compound; space group; system; functional; result
monoclinic Cs2Ca2NiP2O11; C2/m; -; ML-r²SCAN+SOC; spin-splitting energy ΔE (CB) 0.0 meV
CaMn(CO3)2; R-3; at 300 K; ML-r²SCAN+U; median mean free path (MFP) of heat-conducting phonons 12.6 nm
tetragonal Nb2MoGa2; P4/mbm; -; ML-r2SCAN; intensity reflection coefficient at 450 nm 51.1 %
BaPd2Bi; Pmmn; -; ML-r2SCAN; absorption cross section per particle volume (C_abs/V) for a small sphere immersed in water, 400 to 700 nm 21.8 μm²/μm³